Machine-learning estimates (not simulated directly)

## ordered YMg₀.₅Zn₁.₅Pt₂ (P4̄m2, No. 115)
ML-r²SCAN results
bare plasma frequency ω_pl: 4.48 eV

## amorphous Hf95Fe5 oxide
ML-r2SCAN+rVV10 results
remark: a learned potential made the glass
elastic modulus (E): 149 GPa